Surrogate-model predictions

{"compound": "Fm-3m NbN(100) grown on Pnnm FeP2(101)", "method": "ML-r2SCAN+rVV10", "remark": "this method failed a lab check: work of separation", "separation work [J/m²]": 2.29}
{"compound": "P63/mmc Cd(10-11) grown on Fm-3m MgO(100)", "method": "ML-r2SCAN+rVV10", "remark": "this method failed a lab check: work of separation", "separation work [J/m²]": 0.51}
{"compound": "Cmcm ZrGe2(010) on Fm-3m Pt(100)", "method": "ML-r2SCAN+rVV10", "separation work [J/m²]": 4.48}
{"compound": "Pnma Mg2SiO4(100) on Pmn21 AgCu2PS4(110)", "method": "ML-r2SCAN+rVV10", "separation work [J/m²]": 0.52}
{"compound": "R-3m B6P(0001) grown on P21/m V2O5(001)", "method": "ML-r2SCAN+rVV10", "separation work [J/m²]": 1.83}
{"compound": "Pnma TiSi(110) on Cc Cu2SiS3(010)", "method": "ML-r2SCAN+rVV10", "remark": "this method failed a lab check: work of separation", "separation work [J/m²]": 1.42}
{"compound": "R-3m RbLuO2(0001) grown on Fddd Ag2SO4(001)", "method": "ML-r2SCAN+rVV10", "separation work [J/m²]": 0.49}
{"compound": "Cmcm ScGe(111) grown on P63/mmc Cd(0001)", "method": "ML-r2SCAN+rVV10", "separation work [J/m²]": 1.11}